Machine-learning estimates, not calculations

Q: What does estimated r2SCAN+rVV10 give for WO3 (001) covered by FePt (001) (remark: this method failed a lab check: work of separation)?
A: The work per unit area to separate the interface into two free surfaces is 1.5 J m⁻².

Task: estimate the estimated r2SCAN+rVV10 result for MoB2 (10-11) covered by ScSi (111).
Answer: work per unit area to separate the interface into two free surfaces 3.2 J m⁻²

Q: What does estimated r2SCAN+rVV10 give for Nb3Sn (110) covered by ZrB12 (110)?
A: The work per unit area to separate the interface into two free surfaces is 6.3 J m⁻².

Task: estimate the estimated r2SCAN+rVV10 result for Pm-3m LaMg(110) on Pm-3m Ca3SnO(110) (remark: this method failed a lab check: work of separation).
Answer: work per unit area to separate the interface into two free surfaces 0.9 J m⁻²

Q: What does estimated r2SCAN+rVV10 give for Na (110) covered by PdTe (0001)?
A: The work per unit area to separate the interface into two free surfaces is 1.3 J m⁻².

Task: estimate the estimated r2SCAN+rVV10 result for BaSnF6 (11-20) covered by Zr3Al3C5 (0001) (remark: this method failed a lab check: work of separation).
Answer: work per unit area to separate the interface into two free surfaces 3.3 J m⁻²

Task: estimate the estimated r2SCAN+rVV10 result for P-3m1 Ta2C(01-11) on Pm-3m PrHg(110).
Answer: work per unit area to separate the interface into two free surfaces 2.3 J m⁻²

Task: estimate the estimated r2SCAN+rVV10 result for P42/mnm MgTa2O6(100) on Fm-3m NaF(100).
Answer: work per unit area to separate the interface into two free surfaces 0.3 J m⁻²

Q: What does estimated r2SCAN+rVV10 give for PdTe (0001) covered by VTc (111)?
A: The work per unit area to separate the interface into two free surfaces is 4.2 J m⁻².

Task: estimate the estimated r2SCAN+rVV10 result for P-6m2 TaN(10-10) on Pna21 BiInO3(110) (remark: this method failed a lab check: work of separation).
Answer: work per unit area to separate the interface into two free surfaces 1.1 J m⁻²

Q: What does estimated r2SCAN+rVV10 give for Cu2ZnSnS4 (100) covered by HfGe2 (010) (remark: this method failed a lab check: work of separation)?
A: The work per unit area to separate the interface into two free surfaces is 1.9 J m⁻².

Q: What does estimated r2SCAN+rVV10 give for PtS (101) covered by BaO2 (110)?
A: The work per unit area to separate the interface into two free surfaces is 0.8 J m⁻².